# Surrogate-model predictions for known or invented materials

Formula & Symmetry & Theory & ρ(300 K) [uOhm cm] \\
\hline
HfZr15Nb2B3Au10 & #2 & ML-DFT-PBEsol & 152 \\
ThNb2Se4 & C2/m & ML-DFT-PBEsol & 131 \\